Ti2Pd3Zn (P4mm) was studied in ML-r2SCAN, from the Fermi surface, where its average unscreened plasma frequency equals 3.17 eV.

Within ML-HSE06 + spin-orbit coupling, the junction between In0.0625Ga0.9375As and Si0.96875Ge0.03125, (001) orientation, at the in-plane lattice constant of Si (remark: this method failed a lab check) is found to have a CBO (second layer − the first layer) of -0.32 eV.

C12H22IPSi (P2_1, No. 4) was studied in ML-r2SCAN+rVV10, where its shear modulus μ equals 4.38 GPa.

Within an ML model of a dielectric-dependent hybrid + spin-orbit coupling, β-Al1.25In0.25Ga0.5O3/β-In0.25Ga1.75O3 on β-AlGaO3(−201) (remark: this method failed a lab check) is found to have a CBO (second layer − the first layer) of -0.83 eV.

a Re(0001)/SnO2-terminated cubic perovskite-type BaSnO3(001) stack was studied in ML-r2SCAN+rVV10 with HSE06 band edges, where its φBn equals -0.27 eV.

a trigonal La2O2S(0001)/tetragonal PbF4(001) junction was studied in ML-r2SCAN+rVV10 (remark: this method failed a lab check), where its interfacial work of separation equals 0.91 J/m2.

Al2HgPt6S13 (R-3, No. 148) was studied in ML-r2SCAN, where its low-frequency dielectric constant equals 17.4.

Within ML-r2SCAN, YBiCa2O6 (P3m1, No. 156) is found to have a conduction-band effective mass of 0.65 m_e.